Surrogate-model predictions

crystal, method, remark, ideal work of separation (W_sep) [J m⁻²]
Os(0001)/Sn-terminated Zr2SnC(0001), ML-r2SCAN+rVV10, "this method has passed no lab check, and failed one on pairs that react", 3.82